Approximate values from a learned model for possibly hypothetical materials (not first-principles results):

At the ML-r2SCAN+rVV10 level, Sr8As3NBr4 (R-3m) shows a mh of 5.2 mₑ.